monoclinic MgInCeAs3 (Cm), Mg-on-In antisite (MgIn), under the most favorable growth conditions for the defect
functional: ML-r2SCAN+rVV10 with HSE06 band edges
remark: further charges may be stable
charge-state -1 formation energy (EF at the VB maximum): 0.84 eV

monoclinic Cu2HgSiSe3S (Cm), N substituting for S (NS)
functional: ML-r2SCAN with HSE06 band edges
remark: further charges may be stable
Ec − ε(0/-1): 0.94 eV

monoclinic Ca4GeI4 (C2/m)
functional: ML-r2SCAN+rVV10 shifted to the HSE06 gap
refractive index nc at 589 nm: 2.82

Sb2Ir6Pb21Se4 (P4/nmm)
functional: ML-DFT-r2SCAN
D_calc: 11.2 g/cm³

rhombohedral SnTiO3 (R-3)
functional: ML-r2SCAN+rVV10
atomisation energy per atom: 5.96 eV atom⁻¹

monoclinic Ho2Hf2C3 (C2/m)
functional: ML-DFT-r2SCAN
Young's modulus (Y): 243 GPa

R-3m Bi2Te3(0001) on Fm-3m NaBr(100)
functional: ML-r2SCAN+rVV10
minimum interfacial distance: 3.58 Å

tetragonal Rh2TaAl (P4/mmm)
functional: ML-DFT-r2SCAN
interband contribution to ε2 at 3 eV: 14.8

monoclinic ordered ZrSe1.5S0.5 (P21/m), Se interstitial (Se_{i})
functional: ML-DFT-HSE06
remark: further charges may be stable
Ec − ε(+1/0): 0.78 eV

hexagonal Sc3CuPt2In3 (P-62m)
functional: ML-DFT-r2SCAN
interband contribution to ε2 at 0.5 eV: 14.4

tetragonal Cs2CoH4 (I4/mmm)
functional: ML-r2SCAN shifted to the HSE06 gap
no(589 nm): 1.89

rhombohedral CaPuBr6 (R-3)
functional: ML-r2SCAN+rVV10 shifted to the HSE06 gap
photon energy at which the direct absorption coefficient reaches 10 μm⁻¹: 2.64 eV